# Neural-network predictions (not simulated directly)

At the ML-r2SCAN level, the MnGeO3(0001) surface (R-3) shows an ionization energy of 4.06 eV.

According to ML-r2SCAN+U, the PbTi2O6(001) surface (Pbcn) has a surface energy of 1.17 J/m².

At the ML-r2SCAN+U and HSE06 level, NaCrV4O12 (P-1) shows an electronic permittivity of 4.23.

According to ML-r2SCAN, CuGa2SbSe2 (I-4m2) (remark: without LO-TO splitting) has a highest zone-center phonon of 238 cm⁻¹.

At the ML-HSE06 level, Na2Li2PoO6 (C2/m) shows a predicted band gap of 2.92 eV.

At the ML-r2SCAN level, Ga8SnSi7O28 (P1) shows an electronic permittivity by r2SCAN of 3.05.

At the ML-r2SCAN+rVV10 level, the Cu3Zn2(001) surface (C2/m) shows a work function of 4.44 eV.

At the ML-r2SCAN with HSE06 band edges level, an oxygen monovacancy in HfV2O6 (Pbcn) (in the growth that favours it most) (remark: further charges may be stable) shows a formation energy with Fermi level in mid gap of 0.62 eV.

At the ML-r2SCAN level, a neutral platinum monovacancy in TiPtSn (P-3c1) (Pt-rich) shows a formation energy of 3.39 eV.

According to ML-HSE06, the (20-1) surface plane of Mg2O(SO4) (C2/m) (from the bulk band edges) has an ionization energy of 8.51 eV.

At the ML-r2SCAN level, a NbSi gate electrode on a-ZrO2 (remark: a learned potential made the glass; this method failed a lab check) shows an effective work function of 4.03 eV.

At the ML-r2SCAN level, AgScSe2 (P212121) (temperature: 300) shows a mean lattice thermal conductivity with one isotope of each element at 300 K by the Boltzmann equation in r2SCAN of 0.74 W/(m K).

At the ML-r2SCAN level, BaZnSiS4 (Ama2) shows a bulk modulus of 38.8 GPa.

At the ML-r2SCAN+rVV10 level, Al3Sc(111) on Ti2N(111) (anti-rutile structure) (remark: this method failed a lab check) shows a work of separation of 2.43 J/m².

According to ML-HSE06 + SOC, the GaP1−xSbx (x = 0.6875)/AlAs1−xSbx (x = 0.3125) interface, (001) orientation, at the in-plane lattice constant of GaSb (remark: this method failed a lab check) has an electron barrier from the first layer into the second of 0.23 eV.

According to ML-r2SCAN+rVV10, Al2Si2SeS (R-3m) (at 300 K) has an isotopically pure lattice thermal conductivity of 28.8 W/(m K).